ML-r2SCAN+rVV10 shifted to the HSE06 gap predicts that C4H6LiN3O3S (P-1) has an absorption coefficient at 589 nm from direct transitions of 0.0 per μm.